Properties predicted by machine learning for known or invented materials (not first-principles results)

Formula	Functional	Remark	n-type Schottky barrier [eV]
MoP(10$\bar{1}$1) (P$\bar{6}$m2) contact to SnWO$_{4}$(100) (Pnna)	ML-r2SCAN+rVV10 with HSE06 band edges	this method failed a lab check	0.28
CuAl$_{2}$(110) (I4/mcm) contact to CaCd$_{2}$As$_{2}$(0001) (P$\bar{3}$m1)	ML-r2SCAN+rVV10 with HSE06 band edges	this method failed a lab check	0.61
YSi(001) (Cmcm) contact to GeTe(111) (Fm$\bar{3}$m), fit 2	ML-r2SCAN+rVV10 with HSE06 band edges	this method failed a lab check	0.18
CrB$_{4}$(001) (Pnnm) contact to Ga$_{2}$O$_{3}$(01$\bar{1}$2) (R$\bar{3}$c)	ML-r2SCAN+rVV10 with HSE06 band edges	this method failed a lab check	0.79
Cr$_{2}$AlC(0001) (P6$_{3}$/mmc) contact to ZnO(100) (Fm$\bar{3}$m)	ML-r2SCAN+rVV10 with HSE06 band edges	this method failed a lab check	-0.23
P63/mcm Zr5Al3C(10-10) on I-42m Cu2CdGeSe4(001)	ML-r2SCAN+rVV10 with HSE06 band edges	this method failed a lab check	0.26
YB$_{12}$(110) (Fm$\bar{3}$m) contact to BiGaO$_{3}$(001) (Pcca)	ML-r2SCAN+rVV10 with HSE06 band edges	this method failed a lab check	0.67
Co$_{2}$Al$_{9}$(101) (P2$_{1}$/c) contact to BiNbO$_{4}$(010) (Pnna)	ML-r2SCAN+rVV10 with HSE06 band edges	this method failed a lab check	1.00
ScB$_{2}$(11$\bar{2}$0) (P6/mmm) contact to CdSe(100) (F$\bar{4}$3m)	ML-r2SCAN+rVV10 with HSE06 band edges	this method failed a lab check	-0.01
Pm-3m Ti3AlC(100) on F-43m ZnTe(100), fit 2	ML-r2SCAN+rVV10 with HSE06 band edges	this method failed a lab check	1.07
PtCoO$_{2}$(01$\bar{1}$2) (R$\bar{3}$m) contact to SrHfO$_{3}$(010) (Pnma)	ML-r2SCAN+rVV10 with HSE06 band edges	this method failed a lab check	3.20
Fm-3m HfN(100) on Pnma YF3(111)	ML-r2SCAN+rVV10 with HSE06 band edges	this method failed a lab check	2.28
NiSi(001) (Pnma) contact to Al$_{2}$O$_{3}$(01$\bar{1}$2) (R$\bar{3}$c)	ML-r2SCAN+rVV10 with HSE06 band edges	this method failed a lab check	3.56
CuAl(001) (C2/m) contact to CsF(100) (Fm$\bar{3}$m)	ML-r2SCAN+rVV10 with HSE06 band edges	this method failed a lab check	1.74
ZrN(100) (Fm$\bar{3}$m) contact to MgSe$_{2}$(100) (Pa$\bar{3}$)	ML-r2SCAN+rVV10 with HSE06 band edges	this method failed a lab check	1.11
P63/mmc Os(10-10) on I41/a AgTcO4(001)	ML-r2SCAN+rVV10 with HSE06 band edges	this method failed a lab check	0.27
TiRu(110) (Pm$\bar{3}$m) contact to Sr$_{2}$TiO$_{4}$(001) (I4/mmm), fit 2	ML-r2SCAN+rVV10 with HSE06 band edges	this method failed a lab check	-0.06
Ni(100) (Fm$\bar{3}$m) contact to BeSe(110) (F$\bar{4}$3m)	ML-r2SCAN+rVV10 with HSE06 band edges	this method failed a lab check	1.42
Pm-3n Nb3Sn(111) on P21/c ZnAs2(100)	ML-r2SCAN+rVV10 with HSE06 band edges	this method failed a lab check	0.55
Pm(0001) (P6$_{3}$/mmc) contact to CdSe(11$\bar{2}$0) (P6$_{3}$mc)	ML-r2SCAN+rVV10 with HSE06 band edges	this method failed a lab check; 4f levels left out	-0.32
Hf$_{2}$Si(101) (I4/mcm) contact to SiO$_{2}$(101) (P4$_{1}$2$_{1}$2)	ML-r2SCAN+rVV10 with HSE06 band edges	this method failed a lab check	2.48
Mo$_{2}$C(101) (Pbcn) contact to SiSe$_{2}$(010) (Ibam)	ML-r2SCAN+rVV10 with HSE06 band edges	this method failed a lab check	1.08
Fm-3m Ca(111) on Pnnm PtO2(110)	ML-r2SCAN+rVV10 with HSE06 band edges	this method failed a lab check	0.97
I4/m Ti4O5(101) on I-42d CuAlTe2(001)	ML-r2SCAN+rVV10 with HSE06 band edges	this method failed a lab check	1.70
CrSb(10$\bar{1}$1) (P6$_{3}$/mmc) contact to Pd$_{3}$P$_{2}$S$_{8}$(0001) (P$\bar{3}$m1)	ML-r2SCAN+rVV10 with HSE06 band edges	this method failed a lab check	0.90
P63/mmc Mg(0001) on P42/nmc HgI2(001)	ML-r2SCAN+rVV10 with HSE06 band edges	this method failed a lab check	0.02
Fm-3m Co2MnSi(110) on C2/m SrBi2O4(100)	ML-r2SCAN+rVV10 with HSE06 band edges	this method failed a lab check	1.00
Co(100) (Fm$\bar{3}$m) contact to MgB$_{7}$(001) (Imma)	ML-r2SCAN+rVV10 with HSE06 band edges	this method failed a lab check	0.95
MnPt(001) (P4/mmm) contact to ZnO(0001)A (P6$_{3}$mc)	ML-r2SCAN+rVV10 with HSE06 band edges	this method failed a lab check	0.28
Nb$_{6}$C$_{5}$(110) (C2/m) contact to AgIn$_{5}$Se$_{8}$(001) (P$\bar{4}$2m)	ML-r2SCAN+rVV10 with HSE06 band edges	this method failed a lab check	0.57
CrB(021) (Cmcm) contact to LiF(100) (Fm$\bar{3}$m)	ML-r2SCAN+rVV10 with HSE06 band edges	this method failed a lab check	5.36
TaB$_{2}$(10$\bar{1}$2) (P6/mmm) contact to MgV$_{2}$O$_{6}$(001) (C2/m)	ML-r2SCAN+rVV10 with HSE06 band edges	this method failed a lab check	0.55